Estimated by a model fitted to DFT

{"formula": "m-HfO2", "case": "Fe_Hf-Si_O pair", "xc": "surrogate HSE06", "remark": "shallow levels aren't counted", "thermodynamic charge transition level (+5/+4) from the valence band [eV]": 1.74}